ML estimates for real and hypothetical materials (not simulated directly):

Calculations on Cs2TcBr4Cl2 (C2/m, #12) with ML-r2SCAN+rVV10 yield a predicted energy gap of 1.81 eV.
Calculations on the (111) ZnAl3SiP5 surface (C222, #21) with ML-r2SCAN+rVV10 yield a valence band maximum below the vacuum level of 5.67 eV.